Surrogate-model predictions

P42/mnm NiF2(100) on P213 RuSi(100)
functional: surrogate r²SCAN+rVV10
ideal work of separation: 1 J/m²

P42/nmc Nb4O5(201) on I4/mmm In(101)
functional: surrogate r²SCAN+rVV10
ideal work of separation: 1.3 J/m²

film of Lu(10-10) (P63/mmc) on TiN(100) (Fm-3m)
functional: surrogate r²SCAN+rVV10
ideal work of separation: 2.6 J/m²

I4/mmm In(001) on Pm-3m KMgF3(110)
functional: surrogate r²SCAN+rVV10
remark: this method failed a lab check: work of separation
ideal work of separation: 0.3 J/m²